Calculated results with some random noise added

* zinc-blende InP, Cd atom occupying an In site next to the P vacancy: approximate HSE06 (remark: at or just beyond a band edge in HSE06) 0/-1 level, VBM-referenced 1.52 eV
* wurtzite GaN, complex of an Al atom occupying a Ga site and a H atom at an interstitial site: approximate HSE06 pair binding energy at total charge +1 -0.37 eV
* wurtzite AlN, vacant N site beside O substituting for N: approximate HSE06 0/-1 transition level relative to the CBM (downward) 0.7 eV
* theta-Al2O3 (C2/m), nearest-neighbor pair of a V_Al vacancy and a Si_Al substitution: approximate HSE06 (remark: the host may rearrange around Si_Al–v_Al(0); the host may rearrange around Si_Al–v_Al(-1)) ε(0/-1) referenced to the valence band edge 1.32 eV
* BAs, -3 state of Fe(B) diffusing via V(B), zinc-blende, unpaired electrons: 1: approximate r2SCAN (remark: If the spin changes on the way, to 3 unpaired electrons, the barrier in r2SCAN could be as low as 2.51 eV; In HSE06 the form with 3 unpaired electrons is 0.38 eV lower, and its own barrier is 2.86 eV; In r2SCAN, in the smaller cell, this record's own spin lies at only 2.30 eV at the highest saddle of the path with 3 unpaired electrons) diffusion barrier (in all three dimensions) 3.07 eV
* rhombohedral LaAlO3, Hf_Al-V_La complex: approximate HSE06 (remark: the host may rearrange around Hf_Al–v_La(0)) 0/-1 charge-state transition energy above the VBM 0.64 eV
* β-Ga2O3 (C2/m), H_i defect adjacent to Si occupying one Ga site: approximate HSE06 reaction energy gain for Si_Ga(+1) + H_i(+1) + 2 e⁻ → Si_Ga–H_i(0) 0.21 eV
* crystalline InGaZnO4, with Ga and Zn ordered in rows, Ga on Zn's site next to a vacancy of Zn: approximate HSE06 (remark: the host may rearrange around v_Zn(0)) binding energy in the neutral charge state 2.01 eV
* alpha-Ge, N on Ge's site next to interstitial F: approximate HSE06 neutral-state association energy 1.67 eV
* beta-Si3N4, C_Si-Ge_Si complex: approximate HSE06 energy of the 0/-1 transition below the conduction band bottom 1.5 eV
* 3C-SiC, P atom at an interstitial site, q = +3: approximate r2SCAN (remark: In r2SCAN a form with the displaced host atom further from the guest, or the host further rearranged, lies up to 0.5 eV below the lowest compact form) kinetic barrier to long-range diffusion (in all three dimensions) 1.86 eV
* Si, interstitial Pt carrying total charge 0, diamond-cubic: approximate r2SCAN diffusion barrier (in all three dimensions) 0.43 eV
* o-HfO2 (Pca21), scandium substituting for hafnium beside lanthanum replacing a hafnium atom: approximate HSE06 (remark: the host may rearrange around La_Hf–Sc_Hf(0)) 0/-2 level, VBM-referenced 2.01 eV
* monoclinic ZrO2, complex of Al substituting for Zr and Ta occupying one Zr site at nearest-neighbour separation: approximate HSE06 complex binding energy, Al_Zr(-1) + Ta_Zr(+1) → Al_Zr–Ta_Zr(0) 0.63 eV
* GaP, +2 state of mobile interstitial Mn, zinc-blende, unpaired electrons: 5: approximate r2SCAN activation energy for migration (in all three dimensions) 0.8 eV
* 2H-WSe2 (P63/mmc), 1NN complex of one P atom in place of a host Se atom with Ta on the W sublattice: approximate HSE06 binding energy for all-neutral constituents 0.13 eV